Surrogate-model predictions

{"formula": "P-3m1 ZrTe2(0001) on R3c Ag3AsS3(11-20)", "xc": "surrogate r2SCAN+rVV10", "remark": "this method failed a lab check: work of separation", "work of separation W_sep [J m-2]": 0.3}
{"formula": "Pm-3m SrTl(111) on Fm-3m Au(110)", "xc": "surrogate r2SCAN+rVV10", "work of separation W_sep [J m-2]": 2.5}